Estimated by a model fitted to DFT

Fd-3m YPt2(110) on Pm-3m HoTl(110)
functional: ML-estimated r2SCAN+rVV10
W_sep: 3.1 J/m²

NbIr(110) grown on HoRh(110)
functional: ML-estimated r2SCAN+rVV10
W_sep: 3.7 J/m²

Co2Al9(001) grown on ThNi2(10-10)
functional: ML-estimated r2SCAN+rVV10
W_sep: 4.3 J/m²

BeSe(110) grown on Bi12SiO20(110)
functional: ML-estimated r2SCAN+rVV10
W_sep: 1.2 J/m²

TaRu(101) grown on Co2FeAl(100)
functional: ML-estimated r2SCAN+rVV10
W_sep: 4.7 J/m²

P6/mmm LaGa2(10-12) on P63/mmc V2AlC(10-10)
functional: ML-estimated r2SCAN+rVV10
W_sep: 1.6 J/m²

I4/mmm NbPd3(101) on Ccce AuSn4(010)
functional: ML-estimated r2SCAN+rVV10
W_sep: 2.8 J/m²

P63/mmc Zn(0001) on P63/mmc Ho(0001)
functional: ML-estimated r2SCAN+rVV10
W_sep: 2.4 J/m²

V(100) grown on Ba3GeO(010)
functional: ML-estimated r2SCAN+rVV10
remark: this method failed a lab check: work of separation
W_sep: 1.2 J/m²

P-421c Pd4Se(110) on P-6m2 LiPd(10-10)
functional: ML-estimated r2SCAN+rVV10
W_sep: 2.9 J/m²

Im-3m Fe(110) on Pm-3m ThTe(111)
functional: ML-estimated r2SCAN+rVV10
W_sep: 2.7 J/m²

Sn(110) grown on Hf5Si3(10-10)
functional: ML-estimated r2SCAN+rVV10
W_sep: 2.8 J/m²